Estimates from a network trained on simulations for known or invented materials

Cd0.0625Mg0.9375S0.5625Se0.125Te0.3125/Ga0.6875In0.3125Sb interface, (001) orientation, at the in-plane lattice constant of InP; ML-HSE06 with spin–orbit coupling (remark: this method failed a lab check); hole barrier from the first layer into the second: -2.00 eV
monoclinic Ti2V5 [C2/m]; ML-r2SCAN meta-GGA; energy of formation: 0.04 eV per atom
amorphous Si–N–H (56 at.% Si, 11 at.% N and 33 at.% H, density 2.117 g/cm³); ML-r2SCAN+rVV10 (remark: a learned potential made the glass); Young's modulus: 81 GPa
Pd(001) deposited on zinc blende-type SiC(110); ML-r2SCAN+rVV10 with HSE06 band edges; electron barrier: 0.94 eV